A fitted model's guesses for possibly hypothetical materials.

- SrCoF4 (C2/m): ML-r2SCAN first-moment Debye temperature 449 K
- ZnRa2B6O12 (Cm, #8): ML-r2SCAN hydrostatic pressure coefficient of the energy gap 72 meV/GPa